# Surrogate-model predictions for materials that may not exist

Q: What does an ML model of a dielectric-dependent hybrid + SOC give for the AgSbO₃/NaNbO₃ interface, (001) orientation, at the in-plane lattice constant of Na₀.₅Ag₀.₅Ta₀.₅Nb₀.₅O₃ (remark: this method failed a lab check)?
A: The Ev(AgSbO₃) - Ev(NaNbO₃) is 0.73 eV.

Task: estimate the ML-DD-r2SCANH with spin-orbit coupling result for cubic Zn₃CaO₄ [P4̄3m].
Answer: predicted band gap Eg 4.00 eV

Q: What does ML-r2SCAN+U give for a neutral Se vacancy in CaP2Se6 [P-31m] (Se-rich)?
A: The E_form is 0.67 eV.

Task: estimate the ML-HSE06 + SOC result for InAs/In0.1875Ga0.8125Sb on InP(001) (remark: this method failed a lab check).
Answer: Ev(InAs) - Ev(In₀.₁₈₇₅Ga₀.₈₁₂₅Sb) -0.78 eV

Q: What does ML-r2SCAN+rVV10 with HSE06 band edges give for Ag(111) on a fluorite-structured CeO₂(111) substrate?
A: The barrier height ΦBn is 0.84 eV.

Task: estimate the ML-r2SCAN result for the tetragonal GaFe₂Sc₄Ge (112) surface [P4/mmm].
Answer: work function φ 3.72 eV

Task: estimate the ML-r2SCAN+rVV10 result for bilayer InOI (remark: this method failed a lab check).
Answer: separation work 0.227 J m-2

Task: estimate the ML-r2SCAN result for a neutral As vacancy in MgMo2As2 [I4/mmm] (As-rich).
Answer: E_form 2.67 eV

Q: What does ML-r2SCAN give for Ga-site Cr (CrGa) in monoclinic Ga₂O₃ (gallium oxide) [C2/m] (remark: further charges may be stable)?
A: The ε(0/−) − Ev is 4.57 eV.

Q: What does ML-r2SCAN+rVV10 with HSE06 band edges give for ML MoSi₂N₄ on a TaN(100) electrode (remark: this method failed a lab check)?
A: The barrier height ΦBn is -0.15 eV.

Task: estimate the ML-r2SCAN+rVV10 result for cubic RhNi₂P [F4̄3m].
Answer: predicted band gap Eg 0.00 eV

Task: estimate the ML-r2SCAN+D3 result for amorphous As17Se31Te52 (remark: a learned potential made the glass).
Answer: predicted band gap excluding tail states 1.05 eV

Q: What does ML-r2SCAN give for TiNi₂Ga/O-terminated diamond(111)?
A: The areal energy density of the interface is -5.21 J m-2.

Q: What does ML-r2SCAN give for monoclinic SrSO₃ (strontium sulfite) [P2₁/c]?
A: The effective mass (holes) is 6.2 m_e.

Task: estimate the ML-r2SCAN+U result for the monoclinic Ni₂ZnSr₃O₆ (012) surface [P2₁/c] (from the bulk band edges).
Answer: ionization potential 4.31 eV

Task: estimate the ML-r2SCAN result for Al₃Mo in contact with amorphous ZrO₂, interfacial oxygen 7 nm⁻² (remark: a learned potential made the glass; this method failed a lab check).
Answer: eWF 3.63 eV